Estimates, from a fitted model

# ML-estimated high-frequency dielectric constant; ML-estimated Debye characteristic temperature [K]
Y₄Tl₆S₁₅, 6.7 193
RbI₃Cl₁₀, 4.02 130
Ir₂Si₃Se₃, 12.5 337
CdI₁.₉₂Br₀.₀₈ [Cmc2₁], 4.65 121
LuSb₂ClO₄, 5.1 320
Pb0.33Sn0.67Te, 43.3 191
Cs₂Gd₃Sn₂F₁₅, 2.64 237
ZrI₂.₉₀₇H₀.₃₂₃, 6.5 136
Rb₃BeCl₅, 2.40 179
CsCa3Si3F19, 1.87 306
KNbS₂O₇, 3.24 303
Al₀.₁₂Ga₀.₃₈In₀.₅P₀.₉₂As₀.₀₈, 9.1 352
Li2CuF4, 2.08 456
Al₀.₄In₀.₆N [P6₃mc], 5.3 508
NaC₃, 3.19 412
TiNF, 6.5 591
Cd2Si, 17.5 273
MgBi₂Te₄, 23.5 176
PdGeSe4, 11.0 185
Ca₃BH₃O₆, 2.73 442
YTeI3, 5.5 130
Sm₂NiO₄, 4.67 389
KFeTi₃O₈, 4.45 497
Sn₀.₉₁Si₀.₀₉O₂, 3.89 561
SnAs2S6, 7.0 209
LiZnF3, 2.11 464